Neural-network predictions for known or invented materials.

When a LaGaO₃/K₀.₅Ag₀.₅Ta₀.₇₅Sb₀.₂₅O₃ heterostructure, coherently strained to (001)-oriented CaTiO₃ is calculated with an ML model of a dielectric-dependent hybrid + SOC (remark: this method failed a lab check), the valence band offset ΔEv (positive if lower in K₀.₅Ag₀.₅Ta₀.₇₅Sb₀.₂₅O₃) is -0.33 eV.
We ran ML-DFT-r2SCAN on a neutral oxygen vacancy defect in Hf₃Zr₉O₂₃ in P1 (under oxygen-rich conditions) and found that its defect formation energy is 6.02 eV.
When A15 W (111) on a rhombohedral RbHoSe₂ (10-14) substrate, lattice match 2 is calculated with ML-r2SCAN+rVV10 (remark: this method failed a lab check), the W_sep is 1.58 J m⁻².
When non-crystalline HfO₂–Al₂O₃–GeO₂ (76.9 mol% HfO₂, 9.9 mol% Al₂O₃, 13.2 mol% GeO₂) is calculated with ML-r2SCAN+rVV10 (remark: a learned potential made the glass), the mass per unit volume is 8.00 g/cc.